* Hf3Mg7 (C2/m): ML-r²SCAN mass density 5.4 g/cm³
* Y2Tc3B6 (Cmmm): ML-r²SCAN mass density 7.0 g/cm³